| Formula | Symmetry | Case | Theory | Remark | Result |
|---|---|---|---|---|---|
| InAlN (In content 12.5%)–InGaN (In content 12.5%) heterointerface, (0001) orientation, at the in-plane lattice constant of Al$_{0.25}$Ga$_{0.75}$N | - | - | ML-HSE06 + SOC | this method failed a lab check | CBO (In$_{0.125}$Ga$_{0.875}$N − In$_{0.125}$Al$_{0.875}$N) -0.99 eV |
| Sr3Sc2O5S | P4/mmm | O migration by the vacancy mechanism, charge: -2, path: the easiest | ML-r2SCAN on a learned potential's paths | - | diffusion barrier 0.56 eV |
| monoclinic Li$_{3}$CeZr$_{2}$S$_{6}$ | No. 12 | - | ML-r2SCAN, from the Fermi surface | - | average plasma frequency 2.54 eV |
| orthorhombic BaAg$_{3}$F$_{6}$ | No. 65 | - | ML-r²SCAN | without LO-TO splitting | highest Γ-point phonon frequency 401 1/cm |
| NaZnSiO3(OH) | P2_12_12_1, orthorhombic | - | ML-r2SCAN+rVV10 | - | rigidity modulus 33.8 GPa |
| triclinic C$_{10}$H$_{13}$O$_{11}$Pr | No. 2 | - | ML-r2SCAN+rVV10 | - | formation enthalpy -0.96 eV per atom |
| rhombohedral LiAcSe$_{2}$ | No. 166 | - | ML-r2SCAN+rVV10 and HSE06 | - | static dielectric constant 19.6 |
| orthorhombic Ga$_{2}$GeO$_{4}$F$_{2}$ | No. 62 | - | ML-r²SCAN | - | m$_{e}$* 0.35 mₑ |
| trigonal Cr$_{4}$Sb$_{2}$O$_{9}$(0001) surface | No. 165 | - | an ML model of the study of adsorption in HSE06 (starting from r2SCAN's structures) | - | E$_{ad}$ of H using HSE06 -0.03 eV |
| amorphous Al81P19 oxide | - | - | ML-r2SCAN+rVV10 | a learned potential made the glass | modulus of elasticity in tension 126 GPa |
| K6SmU3Hg3I21 | P-1 | - | ML-r2SCAN+rVV10 | 4f levels left out | estimated band gap 0.61 eV |
| PbHf$_{0.75}$Sn$_{0.25}$O$_{3}$–KTaO$_{3}$ heterointerface, (001) orientation, at the in-plane lattice constant of LaScO$_{3}$ | - | - | an ML model of a dielectric-dependent hybrid + SOC | this method failed a lab check | VBO (PbHf$_{0.75}$Sn$_{0.25}$O$_{3}$ − KTaO$_{3}$) 0.70 eV |
| monoclinic Hf$_{5}$Sc$_{5}$Te$_{8}$S$_{8}$ | No. 8 | - | ML-r2SCAN+rVV10 | - | rigidity modulus 24.2 GPa |
| monoclinic Ce$_{2}$AlVO$_{6}$ | No. 14 | - | ML-r2SCAN+U | - | valence-band hole effective mass 15.4 mₑ |
| triclinic CaZn$_{3}$(NH$_{2}$)$_{3}$F$_{5}$ | No. 1 | - | ML-r²SCAN | - | estimated band gap 3.86 eV |
| monoclinic La$_{3}$Ni$_{4}$Ge$_{2}$ | No. 12 | - | ML-r²SCAN | - | rigidity modulus 23.4 GPa |